These calculated values have been blurred a little, so none is exact

Compound, Case, Functional, (1+/1−) level relative to the valence band maximum [eV]
θ-Al2O3, Ga_Al–H_i, approximate HSE06, 3.83